Estimates for ideal, clean interfaces

| Formula | Method | Remark | Work of separation W<sub>sep</sub> [J/m2] |
|---|---|---|---|
| Fm-3m Cu(100) on P-43m Cu3NbS4(100) | ML-estimated r2SCAN+rVV10 | this method failed a lab check: work of separation | 1.1 |
| Pmc21 ScAlN2(010) [wurtzite (10-10)] on F-43m InP(110) | ML-estimated r2SCAN+rVV10 | - | 1.18 |
| V<sub>2</sub>MoO<sub>8</sub>(010)/SrMg<sub>2</sub>As<sub>2</sub>(0001) interface | ML-estimated r2SCAN+rVV10 | - | 1.33 |
| Pm-3m CuAu3(100) on P-4m2 InGaAs2(112) [zincblende (110)] | ML-estimated r2SCAN+rVV10 | this method failed a lab check: work of separation | 1.61 |
| Sn-terminated Ti<sub>2</sub>SnC(0001) (211 MAX structure) covered by RuAl(110) | ML-estimated r2SCAN+rVV10 | this method has passed no lab check, and failed one on pairs that react | 3.05 |
| Rh(111) on B-ended TaB2(0001) (aluminium diboride structure) | ML-estimated r2SCAN+rVV10 | this method has passed no lab check, and failed one on pairs that react | 4.65 |
| cubic ZnS(111)B/PbSe(111) interface | ML-estimated r2SCAN+rVV10 | - | 0.74 |
| TiAl(101)/monoclinic HfZrO<sub>4</sub>(102) [ferroelectric hafnia (210)] interface | ML-estimated r2SCAN+rVV10 | this method failed a lab check: work of separation | 2 |
| CuPd(110) on YB2(10−11) (aluminium diboride structure) | ML-estimated r2SCAN+rVV10 | this method has passed no lab check, and failed one on pairs that react | 3.29 |
| Ti(10-11)/PbSe(100) interface | ML-estimated r2SCAN+rVV10 | this method failed a lab check: work of separation | 2.72 |
| B-terminated MgB<sub>2</sub>(10−14) (aluminium diboride structure) covered by Be(0001) | ML-estimated r2SCAN+rVV10 | this method has passed no lab check, and failed one on pairs that react | 2.21 |
| monoclinic ZrTe3(10-1)/cubic Rb2PtCl6(110) | ML-estimated r2SCAN+rVV10 | this method failed a lab check: work of separation | 0.22 |
| SrSn(111)/ScGe<sub>2</sub>(021) interface | ML-estimated r2SCAN+rVV10 | - | 1.45 |
| TiNiSn(110)/ScAlO<sub>3</sub>(100) interface | ML-estimated r2SCAN+rVV10 | - | 1.55 |
| PtSb(10-11)/SrNiF<sub>6</sub>(11-20) interface | ML-estimated r2SCAN+rVV10 | this method failed a lab check: work of separation | 1.23 |
| RuAl<sub>2</sub>(001)/Sb<sub>2</sub>TeSe<sub>2</sub>(0001) interface | ML-estimated r2SCAN+rVV10 | - | 1 |
| I4/m Ga2Te5(100) on P63mc InN(10-10) | ML-estimated r2SCAN+rVV10 | - | 0.54 |
| NaErS<sub>2</sub>(0001)/Pd<sub>3</sub>P<sub>2</sub>S<sub>8</sub>(0001) interface | ML-estimated r2SCAN+rVV10 | - | 0.28 |
| Pt<sub>3</sub>Ge(211)/HfRu(110) interface | ML-estimated r2SCAN+rVV10 | - | 4.53 |
| Sc-terminated ScB<sub>2</sub>(11−21) (aluminium diboride structure) covered by Li(110) | ML-estimated r2SCAN+rVV10 | this method has passed no lab check, and failed one on pairs that react | 1.51 |
| Nb<sub>3</sub>Au(110)/ScB<sub>12</sub>(110) interface | ML-estimated r2SCAN+rVV10 | - | 5.75 |
| ZrGe(001)/Pb<sub>3</sub>O<sub>4</sub>(110) interface | ML-estimated r2SCAN+rVV10 | this method failed a lab check: work of separation | 1.74 |
| Ru(0001)/Ba<sub>2</sub>Bi<sub>2</sub>O<sub>5</sub>(011) interface | ML-estimated r2SCAN+rVV10 | this method failed a lab check: work of separation | 1.3 |
| Fm-3m LaBi(100) on P-3m1 BaMg2Bi2(10-11) | ML-estimated r2SCAN+rVV10 | this method failed a lab check: work of separation | 0.84 |